Surrogate-model predictions

corundum (Al₂O₃), sulfur substituting for oxygen adjacent to interstitial oxygen by estimated HSE06 -> binding energy (positive if they attract) (Fermi level at the valence band's top) 1.56 eV
zinc-blende Si₀.₅Ge₀.₅ (space group F4̄3m), cobalt interstitial defect adjacent to a lithium interstitial defect, atomically ordered alloy by ML-HSE06 -> binding energy (positive if they attract) (Co_i(+1) + Li_i(+1) → Co_i–Li_i(+2)) -0.17 eV
diamond cubic Si (space group Fd3̄m), copper interstitial defect adjacent to an iron interstitial defect by ML-predicted HSE06 -> binding energy (positive if they attract) (between neutral defects) 0.42 eV
monoclinic ZrO₂ (space group P2₁/c), potassium substituting for zirconium adjacent to magnesium substituting for zirconium by ML-HSE06 -> binding energy (positive if they attract) (Fermi level at the conduction band's bottom) -0.64 eV
α-SnO (space group P4/nmm), vacancy of Sn next to interstitial Li by surrogate HSE06 -> binding energy (positive if they attract) (between neutral defects) 2.09 eV
monoclinic Ga₂O₃, hafnium substituting for gallium adjacent to nickel substituting for gallium by surrogate HSE06 -> binding energy (positive if they attract) (Hf_Ga(+1) + Ni_Ga(0) → Hf_Ga–Ni_Ga(+1)) 0.01 eV
4H-SiC, beryllium substituting for silicon adjacent to bromine substituting for carbon by ML-estimated HSE06 -> binding energy (positive if they attract) (between neutral defects) 6.73 eV
zinc-blende ZnS, cobalt interstitial defect adjacent to a chromium interstitial defect by ML-estimated HSE06 -> binding energy (positive if they attract) (between neutral defects) 0.87 eV
hexagonal La₂O₃, scandium substituting for lanthanum adjacent to a lanthanum vacancy by ML-HSE06 -> binding energy (positive if they attract) (Sc_La(0) + v_La(-1) → Sc_La–v_La(-1)) 0.57 eV
beta-Si₃N₄ (space group P6₃/m), hafnium substituting for silicon adjacent to yttrium substituting for silicon by estimated HSE06 -> binding energy (positive if they attract) (Hf_Si(0) + Y_Si(0) → Hf_Si–Y_Si(0)) 0.24 eV
anatase (TiO₂), iron substituting for titanium adjacent to interstitial titanium by surrogate HSE06 -> binding energy (positive if they attract) (Fe_Ti(-1) + Ti_i(+3) → Fe_Ti–Ti_i(+2)) 0.98 eV
ordered Hf₀.₅Zr₀.₅O₂ (space group Pc), gallium substituting for hafnium adjacent to a hydrogen interstitial defect, atomically ordered alloy by ML-predicted HSE06 -> binding energy (positive if they attract) (Ga_Hf(-1) + H_i(+1) → Ga_Hf–H_i(0)) 0.61 eV
zinc-blende GaSb (space group F4̄3m), silicon substituting for gallium adjacent to yttrium substituting for gallium by ML-estimated HSE06 -> binding energy (positive if they attract) (Si_Ga(+1) + Y_Ga(0) → Si_Ga–Y_Ga(+1)) 0.08 eV
alpha-GaN, carbon substituting for gallium adjacent to titanium substituting for gallium by ML-predicted HSE06 -> binding energy (positive if they attract) (Fermi level at the conduction band's bottom) 0.64 eV
diamond-cubic Ge (space group Fd-3m), Ga on Ge's site next to Zn on Ge's site by ML-predicted HSE06 -> binding energy (positive if they attract) (Fermi level at mid-gap) -0.75 eV
rutile SnO₂ (space group P4₂/mnm), beryllium substituting for tin adjacent to strontium substituting for tin by surrogate HSE06 -> binding energy (positive if they attract) (between neutral defects) 2.21 eV
alpha-quartz SiO₂, phosphorus substituting for oxygen adjacent to a chromium interstitial defect by ML-predicted HSE06 -> binding energy (positive if they attract) (P_O(-1) + Cr_i(0) → P_O–Cr_i(-1)) 1.01 eV
cubic CdTe, chlorine substituting for tellurium adjacent to a manganese interstitial defect by ML-predicted HSE06 -> binding energy (positive if they attract) (Cl_Te(+1) + Mn_i(0) + e⁻ → Cl_Te–Mn_i(0)) 0.47 eV
HfO₂ (space group Pca2₁), nitrogen substituting for oxygen adjacent to niobium substituting for hafnium by surrogate HSE06 -> binding energy (positive if they attract) (N_O(+3) + Nb_Hf(+1) → N_O–Nb_Hf(+4)) -0.15 eV
2H-MoS₂, gallium substituting for molybdenum adjacent to a sulfur vacancy by surrogate HSE06 -> binding energy (positive if they attract) (between neutral defects) 1.18 eV
cubic Sc2O3 (space group Ia-3), Sn on Sc's site next to Y on Sc's site by ML-estimated HSE06 -> binding energy (positive if they attract) (between neutral defects) 0.07 eV
alpha-quartz GeO₂ (space group P3₁21), sodium substituting for germanium adjacent to an oxygen vacancy by estimated HSE06 -> binding energy (positive if they attract) (Na_Ge(-2) + v_O(+2) → Na_Ge–v_O(0)) 4.21 eV
bromellite (BeO), hafnium substituting for beryllium adjacent to indium substituting for beryllium by ML-estimated HSE06 -> binding energy (positive if they attract) (Hf_Be(0) + In_Be(0) → Hf_Be–In_Be(0)) 1.93 eV
w-AlN, iodine substituting for nitrogen adjacent to an oxygen interstitial defect by estimated HSE06 -> binding energy (positive if they attract) (between neutral defects) 5.36 eV
CaF2 (space group Fm-3m), In on Ca's site next to Y on Ca's site by ML-predicted HSE06 -> binding energy (positive if they attract) (In_Ca(-1) + Y_Ca(-1) → In_Ca–Y_Ca(-2)) 0.04 eV
ZnGaInO₄ (space group P2/m), silicon substituting for gallium adjacent to zirconium substituting for indium, atomically ordered alloy by ML-predicted HSE06 -> binding energy (positive if they attract) (between neutral defects) -0.16 eV
cubic BN, boron vacancy adjacent to a fluorine interstitial defect by ML-predicted HSE06 -> binding energy (positive if they attract) (v_B(-1) + F_i(-1) → v_B–F_i(-2)) 2.56 eV
ZB InP, aluminum substituting for indium adjacent to zinc substituting for indium by surrogate HSE06 -> binding energy (positive if they attract) (Fermi level at the conduction band's bottom) -0.03 eV
periclase (MgO), tellurium substituting for oxygen adjacent to an oxygen vacancy by estimated HSE06 -> binding energy (positive if they attract) (Te_O(0) + v_O(+1) → Te_O–v_O(+1)) 0.94 eV
C (space group Fd3̄m), substitutional silicon adjacent to a manganese interstitial defect by ML-HSE06 -> binding energy (positive if they attract) (Fermi level at the valence band's top) 0.4 eV
c-BAs, aluminum substituting for boron adjacent to an arsenic vacancy by surrogate HSE06 -> binding energy (positive if they attract) (Al_B(0) + v_As(-1) → Al_B–v_As(-1)) 1.45 eV
zinc-blende GaAs (space group F-43m), La on Ga's site next to Zn on Ga's site by surrogate HSE06 -> binding energy (positive if they attract) (between neutral defects) 0.16 eV